Estimated by a model fitted to DFT

ML-estimated HSE06 predicts that a complex of a Br atom occupying an O site and a missing O atom in baddeleyite-type HfO2 has a complex binding energy, Br_O(+3) + v_O(+2) → Br_O–v_O(+5) of -0.53 eV.
ML-predicted HSE06 gives a single P atom replacing Zr with interstitial O as its nearest neighbour in baddeleyite (ZrO2) a fixed-charge binding energy (q = +1) of 0.47 eV.
surrogate HSE06 predicts that a single Sc atom replacing W as a nearest neighbour of Cu substituting for W in 2H-WSe2 in P63/mmc has a fixed-charge binding energy (q = -1) of 0.74 eV.
surrogate HSE06 gives carbon at a gallium site beside substitutional aluminum on the gallium sublattice in zinc-blende GaP an equilibrium binding energy at mid-gap of 0.02 eV.
surrogate HSE06 predicts that a complex of one Si atom in place of a host N atom and one P atom in place of a host N atom at nearest-neighbour separation in β-Si3N4 has a charge-neutral pair binding energy of 0.81 eV.
ML-HSE06 gives Ga replacing a W atom paired with Sn on the W site in 2H-WS2 a binding energy of the -1 complex of 0.12 eV.
ML-HSE06 predicts that a nearest-neighbor pair of a Cu interstitial and a C_N substitution in orthorhombic Si2N2O has a binding energy of the complex formed via C_N(-1) + Cu_i(+1) → C_N–Cu_i(0) of 1.64 eV.
estimated HSE06 predicts that Al at a site normally held by Sc in the first coordination shell of Y at a site normally held by Sc in cubic Sc2O3 in Ia-3 has a reaction energy gain for Al_Sc(0) + Y_Sc(0) → Al_Sc–Y_Sc(0) of 0.2 eV.
surrogate HSE06 predicts that a nearest-neighbor pair of Sn on the C site and a Cl_C substitution in 4H-SiC has a binding energy (positive if they attract) (Cl_C(+1) + Sn_C(0) → Cl_C–Sn_C(+1)) of 0.22 eV.
surrogate HSE06 predicts that a lithium interstitial next to a lithium atom at an interstitial site in diamond cubic Si in Fd-3m has a binding energy when E_F lies at the conduction band's bottom of -0.03 eV.
ML-estimated HSE06 predicts that the C_O-Li_Mg pair in MgO in Fm-3m has a binding energy (positive if they attract) (C_O(-1) + Li_Mg(-1) → C_O–Li_Mg(-2)) of -0.53 eV.
surrogate HSE06 gives a complex of Fe in place of one Cu atom and a C_i interstitial in Cu2O in Pn-3m a binding energy for E_F pinned at the conduction band's bottom of 1.23 eV.
surrogate HSE06 predicts that one Fe atom in an interstitial position directly beside the Cr_i defect in wurtzite GaN has a stabilization energy of the pair in Cr_i(+1) + Fe_i(0) → Cr_i–Fe_i(+1) of 0.78 eV.
ML-HSE06 gives Re substituting for Ga paired with an extra, interstitial F atom in beta-Ga2O3 in C2/m a binding energy (attraction positive) for Re_Ga(+2) + F_i(-1) → Re_Ga–F_i(+1) of 1.04 eV.
ML-estimated HSE06 gives C substituting for Y paired with Cu at an interstitial site at nearest-neighbour distance in bixbyite Y2O3 a stabilization energy of the pair in C_Y(-3) + Cu_i(+1) → C_Y–Cu_i(-2) of 3 eV.
ML-estimated HSE06 gives a Zr atom occupying an Al site beside substitutional Zn on the Al sublattice in wurtzite AlN in P63mc a binding energy with the Fermi level at the conduction band's bottom of -0.17 eV.